Machine-learning estimates

ML-DFT (r2SCAN) run on Y2Rh12P7 in P-3 finished: bulk modulus K = 212 GPa
ML-DFT (r2SCAN) run on Mg3Ag3Bi2Si in P-62m finished: bulk modulus K = 62 GPa
ML-DFT (r2SCAN) run on ScZnPb in P63/mmc finished: bulk modulus K = 70 GPa
ML-DFT (r2SCAN) run on Y5Rh4Hf in P4/mmm finished: bulk modulus K = 97 GPa
ML-DFT (r2SCAN) run on Li9Nb3Ag4Te12Se2 in P-1 finished: bulk modulus K = 13.8 GPa
ML-DFT (r2SCAN) run on Y3InN in Pm-3m finished: bulk modulus K = 92 GPa
ML-DFT (r2SCAN) run on Dy4Co2Rh in R-3m finished: bulk modulus K = 71 GPa
ML-DFT (r2SCAN) run on CaCoTe2O6 in C2/c finished: bulk modulus K = 46.1 GPa
ML-DFT (r2SCAN) run on CeNiGa in P-62m finished: bulk modulus K = 93 GPa
ML-r2SCAN+rVV10 run on BiScO2 in P-3 finished: bulk modulus K = 107 GPa
ML-DFT (r2SCAN) run on YMgAl3 in I-4m2 finished: bulk modulus K = 70 GPa
ML-DFT (r2SCAN) run on Ba4Fe5AlO12Te in I-4 finished: bulk modulus K = 79 GPa